formula, space group, theory, remark, result
amorphous Fe79Co10N7Ta4, -, ML-r²SCAN, a learned potential made the glass; the modulus is about 15% above a fully relaxed glass's, Young's modulus of elasticity 150 GPa
Ca5Co3Si4O16, P-1, ML-r2SCAN+U, -, predicted band-gap energy 3.50 eV